Estimated by a model fitted to DFT

ML-estimated r²SCAN+rVV10 predicts that a ScB2(0001)/AlN(0001)A junction (remark: this method failed a lab check: work of separation) has an interfacial work of separation of 4.29 J/m^2.
ML-estimated r²SCAN+rVV10 predicts that R-3m HgIn(10-14) on F-43m ZnTe(110) (remark: this method failed a lab check: work of separation) has an interfacial work of separation of 0.61 J/m^2.
ML-estimated r²SCAN+rVV10 gives a VN(100)/TaAs(001) junction an interfacial work of separation of 2.99 J/m^2.
ML-estimated r²SCAN+rVV10 gives a Tm(0001)/tetragonal ZrO2(101) junction (remark: this method failed a lab check: work of separation) an interfacial work of separation of 2.48 J/m^2.
ML-estimated r²SCAN+rVV10 predicts that a GdNbO4(010)/GdTaO4(010) junction has an interfacial work of separation of 1.93 J/m^2.
ML-estimated r²SCAN+rVV10 gives a BaMoO3(110)/CaCd2P2(10-11) junction (remark: this method failed a lab check: work of separation) an interfacial work of separation of 0.74 J/m^2.
ML-estimated r²SCAN+rVV10 gives I41/amd YSi2(001) on P-6m2 ZrTe(10-10) an interfacial work of separation of 0.81 J/m^2.
ML-estimated r²SCAN+rVV10 predicts that Pm-3m SrHg(111) on R3m NiS(10-11) has an interfacial work of separation of 2.47 J/m^2.
ML-estimated r²SCAN+rVV10 predicts that a ZnTe(100)/ZnRh2O4(100) junction has an interfacial work of separation of 1.76 J/m^2.
ML-estimated r²SCAN+rVV10 gives a Hf2S(0001)/Ba2ZnBi2(110) junction (remark: this method failed a lab check: work of separation) an interfacial work of separation of 1.41 J/m^2.
ML-estimated r²SCAN+rVV10 predicts that a Ca2Ge(001)/BaS3(001) junction has an interfacial work of separation of 1.75 J/m^2.
ML-estimated r²SCAN+rVV10 gives a TaAs2(10-1)/PmPo(100) junction an interfacial work of separation of 1.28 J/m^2.
ML-estimated r²SCAN+rVV10 gives a Pd2Si(10-10)/Nb3Ge(111) junction an interfacial work of separation of 4.05 J/m^2.
ML-estimated r²SCAN+rVV10 predicts that a NiMnSb(100)/cubic CsPbBr3(100) junction (remark: this method failed a lab check: work of separation) has an interfacial work of separation of 1.11 J/m^2.
ML-estimated r²SCAN+rVV10 predicts that P6/mmm TaB2(0001) on P-3m1 ZrSe2(0001) (remark: this method failed a lab check: work of separation) has an interfacial work of separation of 1.7 J/m^2.
ML-estimated r²SCAN+rVV10 gives P63/mmc V2AlC(0001) on R-3m RbLaS2(0001) (remark: this method failed a lab check: work of separation) an interfacial work of separation of 0.38 J/m^2.